Machine-learning estimates for materials that may not exist:

[ML-r²SCAN with hybrid band edges] amorphous Hf0.2Ti0.8O2 gate dielectric on GaAs (remark: a learned potential made the glass; this method failed a lab check): ΔEc (barrier for electrons) = 0.73 eV
[ML-r2SCAN] ordered Hg0.2Zn0.8O (110) surface in I4/m: vacuum work function = 5.05 eV
[ML-r2SCAN] Ti3V gate electrode on amorphous ZrO2, with 4.5 interfacial O atoms per nm² (remark: a learned potential made the glass; this method failed a lab check): WF_eff = 3.66 eV
[ML-HSE06] FeSn2S4 in I41/amd: predicted bandgap energy = 0.09 eV